Estimated by a model fitted to DFT

estimated HSE06 hybrid DFT run on cubic scandium(III) oxide (Ia-3), Zr–P defect pair (ZrSc–PO) (remark: shallow levels aren't counted) finished: transition level (2+/4+) above Ev = 2.08 eV
ML-predicted HSE06 hybrid DFT run on HfZrO4 (hafnium zirconate) (Pc), La–B defect pair (LaHf–BZr), ordered alloy (remark: shallow levels aren't counted) finished: transition level (2-/0) above Ev = 1.49 eV
estimated HSE06 hybrid DFT run on α-gallium(III) nitride, C–Ba defect pair (C_i–Ba_Ga) (remark: shallow levels aren't counted) finished: double donor level (+/2+) above Ev = 0.18 eV
ML-predicted HSE06 hybrid DFT run on InGaZnO4 (P2/m), Hf on In's site next to interstitial Co, an ordered alloy (remark: shallow levels aren't counted) finished: triple donor level (2+/3+) above Ev = 1.55 eV
ML-predicted HSE06 hybrid DFT run on 2H-WSe2 (P63/mmc), Al on W's site next to S on Se's site (remark: shallow levels aren't counted) finished: double acceptor level (2-/-) above Ev = 0.61 eV
ML-predicted HSE06 hybrid DFT run on C-type yttrium(III) oxide, O–P defect pair (O_i–P_Y) (remark: shallow levels aren't counted) finished: transition level (0/2+) above Ev = 1.43 eV
ML-estimated HSE06 hybrid DFT run on β-Ga2O3 (C2/m), Si on Ga's site next to interstitial Cr (remark: shallow levels aren't counted) finished: triple donor level (2+/3+) above Ev = 2.49 eV
ML-predicted HSE06 hybrid DFT run on monoclinic ZrO2 (P21/c), W on Zr's site next to interstitial Na (remark: shallow levels aren't counted) finished: donor level (0/+) above Ev = 4.51 eV
surrogate HSE06 hybrid DFT run on tetragonal SrTiO3 (I4/mcm), Ca on Ti's site next to N on O's site (remark: shallow levels aren't counted) finished: triple donor level (2+/3+) above Ev = 1.15 eV
estimated HSE06 hybrid DFT run on cassiterite (SnO2), Cu substituting for Sn adjacent to Re substituting for Sn (remark: shallow levels aren't counted) finished: acceptor ionization energy (-/0) = 2.63 eV
ML-HSE06 hybrid DFT run on wurtzite aluminium nitride (P63mc), C–Sr defect pair (C_i–Sr_Al) (remark: shallow levels aren't counted) finished: donor level (0/+) above Ev = 2.28 eV
ML-estimated HSE06 hybrid DFT run on 2H-molybdenum(IV) sulfide (P63/mmc), Mo–O defect pair (Mo_i–O_S) (remark: shallow levels aren't counted) finished: donor level (0/+) above Ev = 1.15 eV